A fitted model's guesses

Sr3Te2N4O13 [No. 14]; ML-r2SCAN; F_vib including zero-point energy at 50 K: 85 meV atom⁻¹
LaY24Sc7O48 [P3]; ML-r2SCAN; F_vib including zero-point energy at 50 K: 61 meV atom⁻¹
BiZnBa2As [No. 8]; ML-r2SCAN+rVV10; F_vib including zero-point energy at 50 K: 16 meV atom⁻¹
ZrBa2S6 [No. 137]; ML-r2SCAN+rVV10; F_vib including zero-point energy at 50 K: 34 meV atom⁻¹
P7RuSe3S5O21 [No. 2]; ML-r2SCAN; F_vib including zero-point energy at 50 K: 87 meV atom⁻¹
Cu4Fe3In3SiO15 [No. 74]; ML-r2SCAN+U; F_vib including zero-point energy at 50 K: 67 meV atom⁻¹
AgKGeO3 [No. 33]; ML-r2SCAN; F_vib including zero-point energy at 50 K: 55 meV atom⁻¹
Zn2SiAg [I-42m]; ML-r2SCAN; F_vib including zero-point energy at 50 K: 27 meV atom⁻¹
K3Sb7As8Se21 [No. 159]; ML-r2SCAN+rVV10; F_vib including zero-point energy at 50 K: 22 meV atom⁻¹
Al2ZnAs2Te [No. 29]; ML-r2SCAN; F_vib including zero-point energy at 50 K: 37 meV atom⁻¹
FrEuI3 [Cmcm]; ML-r2SCAN+rVV10; F_vib including zero-point energy at 50 K: 9 meV atom⁻¹
InCdPS [No. 160]; ML-r2SCAN; F_vib including zero-point energy at 50 K: 34 meV atom⁻¹
Sc3LaS6 [No. 11]; ML-r2SCAN; F_vib including zero-point energy at 50 K: 39 meV atom⁻¹
FeAu2 [Pnnm]; ML-r2SCAN; F_vib including zero-point energy at 50 K: 20 meV atom⁻¹
AlLa3O6 [No. 36]; ML-r2SCAN; F_vib including zero-point energy at 50 K: 59 meV atom⁻¹
C35H30BrFN4O4 [No. 1]; ML-r2SCAN+rVV10; F_vib including zero-point energy at 50 K: 206 meV atom⁻¹